As2S3 [I213]; ML-r2SCAN+rVV10, without spin-orbit coupling, over all directions; electron effective mass 1.62 electron masses
Y3Cu deposited on a-SiO2; ML-r2SCAN meta-GGA (remark: a learned potential made the glass); unrelaxed work of separation 3.45 J/m²
stack with a mixed oxide of strontium (75%) and zirconium (25%) between amorphous SiO2 and amorphous HfO2; ML-r2SCAN meta-GGA (remark: a learned potential made the glass; this method failed a lab check; the HfO2 is largely crystalline); threshold shift -0.946 V
orthorhombic TiSi (210) on top of β-Mg2V2O7 (001); ML-r2SCAN+rVV10 (remark: this method failed a lab check); work of separation 1.23 J/m²
ScTi3Al3N8 [P63mc]; ML-r2SCAN meta-GGA; formation energy -1.64 eV per atom
In35.8Zr6.8O37.3N20.1 glass; ML-r2SCAN with HSE06's shift (remark: a learned potential made the glass; this method failed a lab check); estimated Tauc gap 1.98 eV
amorphous Ge0.9Sn0.1O2 on monolayer MoS2; ML-r2SCAN with hybrid band edges (remark: a learned potential made the glass; this method failed a lab check); electron barrier 0.35 eV
F-43m SiGe(110) on R-3m RbErO2(10-14); ML-r2SCAN+rVV10 (remark: this method failed a lab check); work of separation 0.95 J/m²
NaInO2 [I-4m2]; ML-r2SCAN meta-GGA; estimated band gap 2.01 eV
Ti2Re [Fd-3m]; ML-r2SCAN meta-GGA; shear modulus 52 GPa
Nb3Cu deposited on a-HfO2; ML-r2SCAN meta-GGA (remark: a learned potential made the glass; this method failed a lab check); effective work function 3.79 eV
NaMgN [P4/nmm]; ML-r2SCAN and r2SCAN+rVV10; static dielectric constant 14.5